triclinic Mg₃Sc₂Si₃Te₃H₂O₁₉ in P1̄, No. 2 | ML-DFT-HSE06 | high-frequency relative permittivity: 3.26